ML-r2SCAN with hybrid band edges predicts that the a-Y0.6Er0.4O1.5/4H-SiC insulator-semiconductor interface (remark: a learned potential made the glass; this method failed a lab check; 4f levels left out) has a conduction band offset (barrier for electrons) of -0.1 eV. ML-r2SCAN with hybrid band edges gives the a-Mg0.9Pr0.1O0.64N0.27/Si insulator-semiconductor interface (remark: a learned potential made the glass; this method failed a lab check; 4f levels left out) a conduction band offset (barrier for electrons) of 0.5 eV. ML-r2SCAN with hybrid band edges gives the a-Al0.7C0.3O1.2N0.3/Si insulator-semiconductor interface (remark: a learned potential made the glass; this method failed a lab check) a conduction band offset (barrier for electrons) of 1.7 eV. ML-r2SCAN with hybrid band edges gives the a-Tm0.7Be0.3O1.35/SiGe3 insulator-semiconductor interface (remark: a learned potential made the glass; this method failed a lab check; 4f levels left out) a conduction band offset (barrier for electrons) of 2.7 eV.